Compound  Functional  Remark  Result
Fm-3m TaC(100) on C2/c Bi2Se3O10(11-1)  ML-r2SCAN+rVV10  this method failed a lab check  interface separation energy 1.00 J m⁻²
ZnSTe (Te fraction 0.625)–CdSTe (Te fraction 0.0625) heterointerface, coherently strained to (001)-oriented In0.55Ga0.45As  ML-HSE06 + SOC  this method failed a lab check  barrier height for electrons going from ZnS0.375Te0.625 to CdS0.9375Te0.0625 -0.94 eV